{"formula": "Ca3Al6Ge3I12F19", "sg": "P3", "xc": "ML-r²SCAN shifted to the HSE06 gap", "estimated onset above band gap [eV]": 0.36}
{"formula": "Ni2TiO4", "sg": "Fd-3m", "xc": "ML-r²SCAN+U shifted to the HSE06 gap", "estimated onset above band gap [eV]": 0.38}